Estimates, from a fitted model

Columns: ML-estimated bandgap [eV]; ML-estimated mean atomic volume [Å³/atom]; ML-estimated coefficient of linear thermal expansion [10⁻⁶/K]
DyH4C6Br3 = 3.43 16.45 24.3
Mg3PN = 1.61 14.61 11.5
Ba3Gd2(PSe4)4 = 2.28 28.1 14.6
Fe2BP2.2As0.8O12 = 3.24 11.53 7.0
CaNdAsO = 1.81 21.3 12.6
Er2Mo2O7 = 0.34 12.14 8.2
La2SeS6 = 2.20 23.6 13.8
NaBiSeS = 0.81 25.2 20.1